Estimated by a model fitted to DFT

We ran ML-r²SCAN+rVV10 on P63/mmc Os(0001) on C2/c ZnSiO3(100) (remark: this method failed a lab check: work of separation) and found that its ideal work of separation is 1.35 J/m².
When Pm-3m NbRh3(100) deposited on Pm-3m LuMg(100) is calculated with ML-r²SCAN+rVV10, the ideal work of separation is 4.61 J/m².